ML estimates for materials that may not exist:

When Li₃CaIn₄ in Im-3m is calculated with ML-r2SCAN+rVV10, the shear modulus G is 24 GPa. We ran ML-r²SCAN on Rb₄Na₄CaCd₃O₈ in C2/m and found that its shear modulus G is 21 GPa. When NdCoB₅O₁₀ in P2₁/c is calculated with ML-r2SCAN+U+rVV10, the shear modulus G is 79 GPa. When Rh₂AgSn in Fm-3m is calculated with ML-r²SCAN, the shear modulus G is 63 GPa. When Ta₂Zn₂Ni₃Ag₁₂ in I4/m is calculated with ML-r²SCAN, the shear modulus G is 40 GPa. We ran ML-r2SCAN+U on VCrIr₂O₈ in P4/nmm and found that its shear modulus G is 108 GPa. We ran ML-r2SCAN+rVV10 on Cs₂LiAlF₆ in Fm-3m and found that its shear modulus G is 22 GPa. When Cs₂NH₂ in C2 is calculated with ML-r2SCAN+rVV10, the shear modulus G is 4.2 GPa. We ran ML-r²SCAN on Zr₁₆TlC₈BiTe₆ in Amm2 and found that its shear modulus G is 79 GPa. When Cd₂BiO₄ in Pbam is calculated with ML-r2SCAN+rVV10, the shear modulus G is 40 GPa. We ran ML-r²SCAN on Ba₃InAlGe₂ in Imm2 and found that its shear modulus G is 23 GPa. When Zr2Sc6MnN9 in P4/nmm is calculated with ML-r²SCAN, the shear modulus G is 164 GPa.